Crystal, Symmetry, Method, Quasi-static Q_LSPR (−ε_1/ε_2) at 633 nm
LaPd2Y9, I41/amd, ML-r2SCAN, 0.24